crystal	space group	functional	bare Drude plasma energy [eV]
Nb3ZnCr2Ir7	Cccm	ML-DFT-r2SCAN	3.07
tetragonal GaPd$_{4}$Sr$_{4}$	P4$_{2}$/nmc	ML-r²SCAN+rVV10	2.61
Sc2Bi2Ru	I4/mmm	ML-DFT-r2SCAN	4.25
rhombohedral CoCu$_{3}$Y$_{2}$	R$\bar{3}$m	ML-DFT-r2SCAN	3.47
tetragonal Au$_{6}$CoRh	P4/mmm	ML-DFT-r2SCAN	4.70
tetragonal Pt$_{4}$ScSi$_{3}$Sr$_{2}$	P$\bar{4}$m2	ML-DFT-r2SCAN	3.73
orthorhombic Ca$_{2}$SbZn$_{2}$	Immm	ML-DFT-r2SCAN	4.03
trigonal N$_{3}$TiZr$_{2}$	P$\bar{3}$m1	ML-DFT-r2SCAN	7.44
Sc2Pd2Al3	C2/m	ML-DFT-r2SCAN	3.97
Ba2Pd6SnGe	C2/m	ML-DFT-r2SCAN	3.11
orthorhombic Ca$_{4}$CuNi$_{3}$	Pmm2	ML-DFT-r2SCAN	3.16
Ni4Sb4IrPt3	P-6	ML-DFT-r2SCAN	3.82
orthorhombic Ge$_{2}$NiS$_{3}$	Imm2	ML-DFT-r2SCAN	1.67
orthorhombic Ir$_{2}$Sc$_{5}$	Ibam	ML-DFT-r2SCAN	2.12
tetragonal Hf$_{6}$OSn$_{2}$	I4$_{1}$md	ML-DFT-r2SCAN	2.48
rhombohedral CIrMn$_{2}$	R3m	ML-DFT-r2SCAN	3.61
Eu3Mn4Ga5Po2Ge3	R3m	ML-DFT-r2SCAN	1.37
tetragonal PtTi$_{4}$W$_{3}$	P4/mmm	ML-DFT-r2SCAN	5.24
monoclinic PdY$_{2}$Zn$_{2}$	C2/m	ML-DFT-r2SCAN	3.30
orthorhombic CoRu$_{4}$Th	Cmcm	ML-DFT-r2SCAN	3.55
monoclinic SeSiTe$_{3}$TiY$_{4}$	P2/m	ML-DFT-r2SCAN	1.78
tetragonal Al$_{5}$Fe$_{3}$Pd$_{3}$Sc$_{5}$Th$_{2}$	I4mm	ML-DFT-r2SCAN	2.14
BaPd2Si2	C2/c	ML-DFT-r2SCAN	2.95
cubic IrMnSnTi	F$\bar{4}$3m	ML-DFT-r2SCAN	2.64
orthorhombic Mg$_{3}$Ru	Pmmn	ML-DFT-r2SCAN	3.11
rhombohedral PdY$_{2}$Zn$_{16}$	R3m	ML-DFT-r2SCAN	3.78
tetragonal Bi$_{3}$CaNi$_{4}$Sr$_{2}$	P$\bar{4}$m2	ML-r²SCAN+rVV10	2.86
orthorhombic Au$_{6}$Cu$_{5}$Fe	Immm	ML-DFT-r2SCAN	6.21
Y3Hf3Cu2Ag	P-62m	ML-DFT-r2SCAN	2.51
orthorhombic AsHf$_{2}$Ni	Amm2	ML-DFT-r2SCAN	3.63
PrMg2AuGa	I4mm	ML-DFT-r2SCAN	4.90
hexagonal Bi$_{2}$PtY$_{6}$	P$\bar{6}$2m	ML-r²SCAN+rVV10	2.13